{"compound": "GaTa3(PO4)6", "space_group": "P1", "method": "ML-HSE06", "predicted energy band gap [eV]": 5.31}
{"compound": "Mn7HgI5Cl9", "space_group": "No. 164", "method": "ML-HSE06", "predicted energy band gap [eV]": 2.91}
{"compound": "EuY2Se4", "space_group": "No. 62", "method": "ML-HSE06", "predicted energy band gap [eV]": 1.41}
{"compound": "In2SbP", "space_group": "I-42d", "method": "ML-HSE06 with spin-orbit coupling", "predicted energy band gap [eV]": 0.59}